## Ga₂Te₃ in Cc, point defect Ni_Ga
ML-DD-RSH-CAM results
remark: further charges may be stable
trap level E_t − E_v (0/-): 0.08 eV